Task: estimate the ML-r²SCAN result for Ag$_2$NaCrF$_6$ [P-1].
Answer: Poisson's coefficient ν 0.368

Task: estimate the ML-r²SCAN result for Ba$_2$Zn$_{16}$B$_3$Pd$_{18}$ [P2].
Answer: Poisson's coefficient ν 0.360

Task: estimate the ML-r²SCAN result for Er$_2$O$_2$Se [P-3m1].
Answer: Poisson's coefficient ν 0.260

Task: estimate the ML-r²SCAN result for pyrochlore-type Pd$_2$In$_2$O$_7$.
Answer: Poisson's coefficient ν 0.289

Q: What does ML-r²SCAN give for Y$_2$RuTi$_6$ [Pbam]?
A: The Poisson's coefficient ν is 0.311.

Task: estimate the ML-r²SCAN result for RaZnB2O5 [C2].
Answer: Poisson's coefficient ν 0.323

Q: What does ML-r²SCAN give for Ca$_3$Al$_3$Co$_2$Si$_8$Ni$_{12}$ [P6/mmm]?
A: The Poisson's coefficient ν is 0.265.

Q: What does ML-r²SCAN give for V$_{10}$Si$_6$N [P-31m]?
A: The Poisson's coefficient ν is 0.226.

Q: What does ML-r²SCAN+rVV10 give for AgAlTeSe [I212121]?
A: The Poisson's coefficient ν is 0.365.

Task: estimate the ML-r²SCAN result for Sc$_2$AuNi$_3$ [I4$_1$/amd].
Answer: Poisson's coefficient ν 0.326

Task: estimate the ML-r²SCAN result for Mg$_2$Os$_3$Pt [Cmmm].
Answer: Poisson's coefficient ν 0.274

Q: What does ML-r²SCAN give for Hf$_6$Zn$_9$Ga$_5$FeNi$_2$ [P4/mmm]?
A: The Poisson's coefficient ν is 0.274.

Task: estimate the ML-r²SCAN result for Rh$_7$Ir$_2$ [P-31m].
Answer: Poisson's coefficient ν 0.251

Task: estimate the ML-r²SCAN result for Ta3NiF2C [Fd-3m].
Answer: Poisson's coefficient ν 0.299

Task: estimate the ML-r²SCAN result for La$_2$Ta$_6$ZnCuNi [P4/mmm].
Answer: Poisson's coefficient ν 0.332

Q: What does ML-r²SCAN give for Mn7Zn3 [C2/m]?
A: The Poisson's coefficient ν is 0.250.